# Values estimated by a neural network for real and hypothetical materials (not calculations)

ML-r²SCAN with HSE06's shift run on melt-quenched amorphous Si0.45La0.36Al0.19O1.72 (remark: a learned potential made the glass; this method failed a lab check) finished: predicted Tauc band gap = 6.40 eV
ML-r²SCAN run on Na2PdO2 (013) [#71] finished: γ_surf = 0.76 J/m²
ML-r²SCAN run on U2PbGe (0001) [#194] finished: γ_surf = 1.11 J/m²
ML-r²SCAN run on Pd2HfO6 (110) [#31] finished: VBM depth below vacuum = 7.05 eV